Task: estimate the ML-r2SCAN meta-GGA result for intermetallic La3YAg4Sn4 (R3m).
Answer: bare intraband plasma frequency ħω_p 1.33 eV

Q: What does ML-r2SCAN meta-GGA give for Hf2SbN (F-43m)?
A: The bare intraband plasma frequency ħω_p is 3.18 eV.